Machine-learning estimates (not calculations).

Mg3CrHf2N6 in C2/m, (010) surface | ML-r2SCAN meta-GGA | vacuum work function: 3.9 eV
Sb₃AsS₄Br₃Cl in P1, (201) face | ML-r²SCAN+rVV10 | surface energy per unit area: 0.2 J m⁻²
Se-Ge-Sb glass (31 at.% Ge and 5 at.% Sb, balance Se) | ML-r²SCAN+rVV10 (remark: a learned potential made the glass) | Young's modulus E: 17 GPa
Cu2HgCoS4 in Pmn21, Zn on Cu's site | ML-HSE06 hybrid DFT (remark: further charges may be stable) | (+1/0) thermodynamic transition level above the valence band edge: 1.1 eV